ML estimates (not calculations)

Compound  Symmetry  System  Theory  Remark  VBM depth below vacuum [eV]
CaMg2(PO4)2  P-3  (0001) surface  ML-r²SCAN  -  5.91
SiONH  P2₁/m  (001)-oriented surface  ML-r2SCAN+rVV10  -  5.85
Zn₃SbP  I4₁/acd  (101)-oriented surface  ML-r2SCAN+rVV10  -  4.55
TlLaS₂  Pnma  (100)-oriented surface  ML-r²SCAN  -  5.13
LiCl  P6₃/mmc  (0001)-oriented surface  ML-r²SCAN  -  7.84
GeO  P4/ncc  (001)-oriented surface  ML-r2SCAN+rVV10  -  4.97
Zn₂Ge₃O₈  C2/m  (201̄)-oriented surface  ML-r2SCAN+U+rVV10  -  7.57
Na₂TlVO₄  I4̄2m  (101)-oriented surface  ML-r²SCAN  -  5.34
BaSrCaH₄Cl₂  I4̄  (001)-oriented surface  ML-r²SCAN  -  5.45
SrSnO3  Pm-3m  (211) surface  ML-r²SCAN  -  6.07
BaCeN₂  Cm  (110)-oriented surface  ML-r²SCAN  -  2.21
SbCr(PO4)3  R-3  (01-12) surface  ML-r²SCAN  -  8.52
Mg₅S₂Br₆  C2/m  (201̄)-oriented surface  ML-r2SCAN+rVV10  -  6.82
perovskite HoGaO₃  -  (121)-oriented surface  ML-r2SCAN+rVV10  4f levels left out  6.69
Li₅Sc₃F₁₄  P4/mnc  (001)-oriented surface  ML-r²SCAN  -  8.44
LaInN₂  Cmcm  (001)-oriented surface  ML-r2SCAN+rVV10  -  3.98
Li₄Ba₃As₄  Immm  (132)-oriented surface  ML-r2SCAN+rVV10  -  3.10
CaSbTeSeI  P321  (0001)-oriented surface  ML-r2SCAN+rVV10  -  5.78
BaSeO4  Pnma  (210) surface  ML-r²SCAN  -  7.78
Sc₂TiSnO₆  P1  (101)-oriented surface  ML-r²SCAN  -  5.27
K₁₆SmAl₄AuO₁₇  C2/m  (111̄)-oriented surface  ML-r²SCAN  4f levels left out  2.76
ordered Ba₁.₅Ca₁.₅MoN₄  Pmmm  (111)-oriented surface  ML-GGA-PBEsol  -  2.55
CaBiGaB₂O₇  Cmm2  (010)-oriented surface  ML-r²SCAN  -  6.52
Ba4SSe3  Pbcn  (001) surface  ML-r2SCAN+rVV10  -  4.35
Na₃Cr₅Ag₂S₄O₆  P3̄m1  (011̄2)-oriented surface  ML-r²SCAN  -  4.01
Mo₃Se₅S₅  P2₁  (001)-oriented surface  ML-r2SCAN+rVV10  -  5.39
Li7Fe6P4O24  P31m  (0001) surface  ML-r2SCAN+U  -  6.28
SnO(SeO₃)  Pnma  (001)-oriented surface  ML-r2SCAN+rVV10  -  7.34
Ba₃Sn₂As₄  C2/c  (001)-oriented surface  ML-r²SCAN  -  3.76
CrW3O12  P21/m  (001) surface  ML-r2SCAN+U  -  8.61
Ba₂P₇S  P2₁/m  (001)-oriented surface  ML-r²SCAN  -  4.19
SrCoNbO₅  C2/c  (100)-oriented surface  ML-r2SCAN+U+rVV10  -  5.86